Machine-learning estimates, not calculations

HfC (100) on a PtSn (10-10) substrate | ML-estimated r2SCAN+rVV10 | interface separation energy: 1.72 J m⁻²
In (101) on a HfSe2 (0001) substrate | ML-estimated r2SCAN+rVV10 (remark: this method failed a lab check: work of separation) | interface separation energy: 0.44 J m⁻²
TiRu (100) on a Sn (100) substrate | ML-estimated r2SCAN+rVV10 | interface separation energy: 3.86 J m⁻²
Ta2AlC (0001) on a Sr2Nb5O9 (001) substrate | ML-estimated r2SCAN+rVV10 | interface separation energy: 2.15 J m⁻²
LaB6 (111) on a Li2PdO2 (011) substrate | ML-estimated r2SCAN+rVV10 (remark: this method failed a lab check: work of separation) | interface separation energy: 1.03 J m⁻²
Cmcm NbB(010) on P3221 SiO2(10-10) | ML-estimated r2SCAN+rVV10 (remark: this method failed a lab check: work of separation) | interface separation energy: 3.58 J m⁻²
Fm-3m ZrO2(111) on Fddd Ag2SeO4(001) | ML-estimated r2SCAN+rVV10 | interface separation energy: 0.91 J m⁻²
Mg (0001) on top of HfGeO4 (112) | ML-estimated r2SCAN+rVV10 (remark: this method failed a lab check: a work of adhesion's change between two substrates) | work of interfacial separation per unit area: 2.08 J m⁻²